Estimates, from a fitted model

# ML-estimated bulk modulus [gigapascals]; ML-estimated Debye temperature θ_D [kelvins]; ML-estimated volume per atom [Å³]
BrN = 7.5 117 28
Er0.7Eu0.3VO4 = 132 402 13.5
AlHo3O6 = 162 447 13.0
CF13FeSTa = 14.9 198 15.1
KLi2H5C6S7 = 12.5 237 15.8
LiZr = 47.3 290 21
BiGdO3 = 86 283 15.6
As3EuKO9 = 53 321 14.9
Na2Nb4Se11 = 41.7 192 23
NaZnO2 = 74 414 12.3
C25H23SN = 9.6 296 9.9
Ca3InO6Rh = 142 459 12.5
Se12Zr7 = 41.1 236 24
As4H4IO6P = 19.0 212 15.8
Al2CuHf3S5 = 110 344 17.8
AlCs11F23Tl3 = 28.4 165 22
ClO4Sb3 = 29.6 230 18.4
BaSe0.15S0.85 = 45.7 235 33
EuBaO3 = 102 318 16.5
LaMn3As3 = 63 284 20
N2Ru = 339 709 8.6
In3LiO6 = 138 408 12.0
C2Ca2MgO6 = 89 534 11.5
K3Ta3As2O14 = 74 363 15.3
Dy2Ti2S7 = 87 327 19.8
Al4Ba3S9 = 34.5 254 26
SiAg1.6Na0.4O3 = 87 314 13.3
Fe2O8SrZr2 = 157 502 12.3
Zr2Ga3Mo4C3 (C2/c) = 180 433 14.1
Zn(BH4)2 = 12.9 295 10.4
Zr0.2V0.8 = 141 273 15.7
ClLaO2Pb = 58 227 19.9